Crystal & Space group & Method & G [GPa] \\
\hline
AuV2Pb & Ama2 & ML-r2SCAN & 38.0 \\
Ga$_3$Se$_4$ & Fd-3m & ML-r2SCAN & 17.0 \\
OsNbO$_4$ & R-3m & ML-r2SCAN & 90 \\
ZrTiVO6 & Pna21 & ML-r2SCAN+U+rVV10 & 100 \\
Y3V2Sb4I & Amm2 & ML-r2SCAN & 35.6 \\
KGd$_2$CuS$_4$ & Cmcm & ML-r2SCAN & 32.5 \\
CaMoO$_4$ & C2/m & ML-r2SCAN & 18.8 \\
CuSc$_2$Pt & P6$_3$/mmc & ML-r2SCAN & 34.2 \\
Sr$_2$Ti$_6$Al$_5$Cu$_4$N$_{12}$ & Pm & ML-r2SCAN & 98 \\
Rb$_4$FeRuO$_6$ & P-1 & ML-r2SCAN+U & 19.9 \\
ZrTi6AlMo & Imma & ML-r2SCAN & 51 \\
LiH$_2$AsO$_4$ & Fdd2 & ML-r2SCAN+rVV10 & 20.7 \\